Estimates, from a fitted model

For each compound: ML-estimated bulk modulus K [GPa]; ML-estimated ΔH_f [eV per atom]; ML-estimated shear modulus G [GPa]
Sr2MnS4, 52 -1.7 25
NaHoSi0.75Ge0.25O4, 111 -3.2 54
orthorhombic SrPd6 (space group Cmcm, orthorhombic), 133 -0.26 50
Cs0.8K0.2Ga7, 44.8 -0.14 26
C2As, 33.8 0.57 28
CrSI, 18.7 -0.75 17
Cr1.71Sc0.09Bi0.24S2.96 (space group Pnma), 74 -0.9 44
Cr7Ge3, 127 -0.12 76